{"formula": "P63/mmc MoTe2(0001) on P2/c Lu2WO6(100)", "xc": "ML-r2SCAN+rVV10 with HSE06 band edges", "valence band lineup (MoTe2 measured from Lu2WO6) [eV]": 2.38}
{"formula": "V2HgTeO8", "sg": "#14", "xc": "ML-r2SCAN meta-GGA", "B0 [GPa]": 28.7}
{"formula": "Tm4Na3KPo8", "sg": "#4", "xc": "ML-HSE06 hybrid DFT", "remark": "4f levels left out", "predicted band gap Eg [eV]": 1.55}
{"formula": "amorphous Sr0.8Zr0.2O1.2 on Si", "xc": "ML-r2SCAN with hybrid band edges", "remark": "a learned potential made the glass; this method failed a lab check", "conduction-band offset ΔEc (barrier for electrons) [eV]": 1.11}
{"formula": "TlCdBaNbZr4B8", "sg": "#157", "xc": "ML-r2SCAN meta-GGA", "formation energy [eV/atom]": -0.72}
{"formula": "P4/mbm Mo3B2(201) on Im-3m Ta(110)", "xc": "ML-r2SCAN+rVV10", "remark": "this method failed a lab check", "separation work [J/m2]": 5.44}
{"formula": "graphite/ZrS3 monolayer contact", "xc": "ML-r2SCAN+rVV10 with HSE06 band edges", "remark": "this method failed a lab check", "ΦBn [eV]": 0.16}
{"formula": "PbHfO3/BaSn0.5Ge0.5O3 on CaHfO3(001)", "xc": "an ML model of a dielectric-dependent hybrid with spin–orbit coupling", "remark": "this method failed a lab check", "valence band lineup (PbHfO3 measured from BaSn0.5Ge0.5O3) [eV]": 1.06}